1. Y2PtZn5 (P2/m): ML-r2SCAN spectral reflectance R(λ) at 650 nm 66 %
2. Mn$_3$FeSnAs$_2$Rh$_2$ (Pnma): ML-r2SCAN DOS at E$_F$ with SOC 0.37 per eV per atom
3. C$_{22}$H$_{40}$N$_{14}$S$_4$ (P-1): ML-r2SCAN+rVV10 net magnetization 0.00 Bohr magnetons per atom
4. La2MnGa10 (P21/m): ML-r2SCAN solar absorptance α$_s$ (opaque) 37 %